Properties predicted by machine learning (not first-principles results).

Calculations on Rb2SiF6(10-11) [R-3m, rhombohedral] with ML-r2SCAN yield an ionization energy of 7.7 eV.